# Properties predicted by machine learning for real and hypothetical materials (not calculations)

- amorphous Sr0.6Si0.4O1.2N0.13 on GaN: ML-r²SCAN with hybrid band edges (remark: a learned potential made the glass; this method failed a lab check) electron barrier 2.1 eV
- gallium nitride with an a-Y₀.₇Hf₀.₃ON₀.₄₃ overlayer: ML-r²SCAN with hybrid band edges (remark: a learned potential made the glass; this method failed a lab check) electron barrier 1.1 eV
- InGaAs₂ with an a-Y₀.₉Sc₀.₁O₁.₅ overlayer: ML-r²SCAN with hybrid band edges (remark: a learned potential made the glass; this method failed a lab check) electron barrier 2.6 eV
- single-layer tungsten disulfide with an a-Hf₀.₇Ti₀.₃O₂ overlayer: ML-r²SCAN with hybrid band edges (remark: a learned potential made the glass; this method failed a lab check) electron barrier 1.1 eV
- amorphous Si0.8Dy0.2O1.38N0.35 on 4H-SiC: ML-r²SCAN with hybrid band edges (remark: a learned potential made the glass; this method failed a lab check; 4f levels left out) electron barrier 2.1 eV
- amorphous B2Hf2O7 on SiGe3: ML-r²SCAN with hybrid band edges (remark: a learned potential made the glass; this method failed a lab check) electron barrier 2.9 eV
- gallium nitride with an a-Sc₀.₆Zn₀.₄O₁.₃ overlayer: ML-r²SCAN with hybrid band edges (remark: a learned potential made the glass; this method failed a lab check) electron barrier 1.0 eV
- single-layer tungsten disulfide with an a-LaTaO₄ overlayer: ML-r²SCAN with hybrid band edges (remark: a learned potential made the glass; this method failed a lab check) electron barrier 2.3 eV
- Si₃Ge with an a-Ca₀.₉Si₀.₁O₁.₁ overlayer: ML-r²SCAN with hybrid band edges (remark: a learned potential made the glass; this method failed a lab check) electron barrier 1.6 eV
- gallium nitride with an a-Ti₀.₇Si₀.₃O₂ overlayer: ML-r²SCAN with hybrid band edges (remark: a learned potential made the glass; this method failed a lab check) electron barrier 1.2 eV
- SiGe with an a-Sm₀.₆Ti₀.₄O₁.₇ overlayer: ML-r²SCAN with hybrid band edges (remark: a learned potential made the glass; this method failed a lab check; 4f levels left out) electron barrier 1.6 eV
- indium arsenide with an a-TiO₂ overlayer: ML-r²SCAN with hybrid band edges (remark: a learned potential made the glass; this method failed a lab check) electron barrier 1.9 eV
- indium antimonide with an a-B₂Ca₂O₅ overlayer: ML-r²SCAN with hybrid band edges (remark: a learned potential made the glass; this method failed a lab check) electron barrier 3.9 eV
- amorphous Hf0.8Mg0.2O1.8 on 4H-SiC: ML-r²SCAN with hybrid band edges (remark: a learned potential made the glass; this method failed a lab check) electron barrier 0.9 eV
- 4H-SiC with an a-B₀.₆Ge₀.₄O₁.₂₄P₀.₃₁ overlayer: ML-r²SCAN with hybrid band edges (remark: a learned potential made the glass; this method failed a lab check) electron barrier 2.4 eV
- amorphous Hf0.8Ta0.2O2.1 on GaN: ML-r²SCAN with hybrid band edges (remark: a learned potential made the glass; this method failed a lab check) electron barrier 1.7 eV